Rough figures, taken from calculations and perturbed at random.

For the conduction band offset (second layer relative to the first layer) for AlAs0.375P0.625/Al0.4375Ga0.5625P on AlP(001), the approximate HSE06 with spin–orbit coupling value is 0.4 eV.
According to approximate HSE06 hybrid DFT, the metastable E_c − ε(2+/+) for a B–C defect pair (B_Si–C_N) in sinoite (disilicon dinitride oxide) (remark: B_Si–C_N(+2) has rearranged away from the named sites; the host may rearrange around B_Si–C_N(+2); B_Si–C_N can rearrange into a lower defect) equals about 5.50 eV.
The approximate HSE06 hybrid DFT E_c − ε(-/3-) for an Al–Si defect pair (Al_Hf–Si_Hf) in polar orthorhombic hafnium(IV) oxide (Pca2_1) is about 0.7 eV.
This section concerns Ti migration by the vacancy mechanism in Ag (Fm-3m, fcc, on Ag's site, paired with a vacancy of Ag), whose diffusion activation energy Q in approximate r2SCAN meta-GGA is about 1.97 eV.
Note that the approximate r2SCAN meta-GGA E_m (3D) for vanadium migration by the vacancy mechanism in TaC (Fm-3m, rock-salt, on Ta's site, paired with a vacancy of Ta) (remark: The lowest form has the vacancy as far from the guest as the definition allows, so they may repel, and be kept together only by the definition) is 4.7 eV.
The approximate r2SCAN meta-GGA functional places the diffusion activation energy Q for diffusion of Mo-site Ga via Mo vacancies in cubic molybdenum (Mo) (Im-3m, bcc) at about 4.37 eV.
Result for Cu3VS4(110) covered by InGaSb2(100) [zincblende (110)], approximate r2SCAN+rVV10 with HSE06 band edges level, valence band offset (film relative to the substrate): about 0.79 eV.
Based on approximate HSE06 hybrid DFT, the complex binding energy (neutral defects, energy cost of separating the pair) for a Sb–O defect pair (Sb_Ge–O_i) in diamond-cubic germanium is estimated at 0.01 eV.
This section concerns S for Ge in plane 1 (site 3, with 1 Ti and 3 Si as neighbours) at a contact of amorphous Ti0.50(Si,Ge)0.50 on Si0.5Ge0.5, sample 21, whose dopant segregation energy referenced to the bulk in approximate r2SCAN (VASP, relaxed) is about -2.7 eV.
